The numbers that follow are not calculations or measurements: all are machine-learned estimates of what the specified method would give. Some random noise has been added.

The estimated r2SCAN prediction for the best-site segregation energy (interface minus semiconductor interior) of an extra Ni atom between lattice sites at the Si(001) face beneath a layer of amorphous Ho2Si2O7 (remark: an idealized interface; a learned potential made the glass) is -1.03 eV.
The estimated r2SCAN number for the interface segregation energy of Ge at a site normally held by Si at the interface of Si(001) with an overlayer of Co (hcp) (remark: an idealized interface) is 0.1 eV.
The estimated HSE06 neutral-state binding energy for a defect pair in wurtzite GaN with S at an interstitial site next to the In_Ga substitutional defect is about 0.55 eV.
The short answer is that the estimated HSE06 binding energy (energy released when two neutral defects form a neutral pair) for the nearest-neighbour configuration of the Bi_Hf substitutional defect and the N_O substitutional defect in HfZrO4 (Pc) is 3.4 eV.
Modelling Ru at an interstitial site at the interface that SiGe(001) forms with ZrIr2 (remark: an idealized interface) with estimated r2SCAN, one finds that the dopant segregation energy is about -2.9 eV.
According to estimated HSE06, the defect-pair binding energy (all species neutral, positive for attraction) for vanadium at an interstitial site with interstitial N as its nearest neighbour in zinc-blende BAs equals 2.1 eV.
Note on a complex of one P atom in place of a host O atom and the Se-on-O substitution at nearest-neighbour separation in HfSiO4 (I41/amd): complex binding energy (sum of the two neutral formation energies minus that of the neutral pair) with estimated HSE06 is -0.3 eV.
This section concerns B on the Ge sublattice at the interface that Ge(111) forms with PtPb4 (remark: an idealized interface), whose segregation energy (negative when the best interface site is more stable than a site inside the semiconductor) in estimated r2SCAN is -0.4 eV.
Applied to Co at an interstitial site sitting between the Sb film and the SiGe(110) surface (remark: an idealized interface), estimated r2SCAN gives the bulk-to-interface transfer energy (dopant energy at the best interface site minus that in the semiconductor) as -0.8 eV.
Estimated r2SCAN+rVV10 | the Ir(111)/Sr-ended SrHfO3(010) (orthorhombic perovskite structure) stack with F at a coverage of 1/3 ML between the layers (remark: this method failed a lab check: a work of adhesion's change between two substrates) | relaxed work of separation | about 1.3 J/m2
Applied to a single Na atom replacing Ga directly beside Al occupying one Ga site in zinc-blende GaP, estimated HSE06 gives the binding energy (energy released when two neutral defects form a neutral pair) as 0.47 eV.
The estimated r2SCAN number for the best-site segregation energy (interface minus semiconductor interior) of an interface between amorphous HfO2 and Si3Ge(001) containing S at an interstitial site (remark: an idealized interface; a learned potential made the glass) is -1.6 eV.
Within estimated r2SCAN, the relaxed separation energy per unit area for the Sn(100)/Hf-ended SrHfO3(101) (orthorhombic perovskite structure) interface with O at a coverage of 1/2 ML (remark: not checked against measurements) comes to about 1.2 J/m2.
We report the estimated HSE06 binding energy (separated minus paired, all defects neutral) for Ba occupying one Ge site and Pt at a site normally held by Ge side by side in Ge as 1.3 eV.
For the relaxed work of separation (impurity left on the energetically preferred surface) of Au(111) in contact with C40-type VSi2(0001) across an interface containing Zr at 13.2 atoms per nm² (remark: not checked against measurements), estimated r2SCAN yields about 3.4 J/m².
